# Output of a DFT surrogate for known or invented materials (not first-principles results)

ML-r2SCAN run on strontium cerium oxide (SrCeO3) (Pnma, orthorhombic) finished: effective mass of a hole (m*_h) = 2.19 mₑ
ML-r2SCAN+U run on CaMn4CdSn2O12 (I-4m2, tetragonal) finished: effective mass of a hole (m*_h) = 2.01 mₑ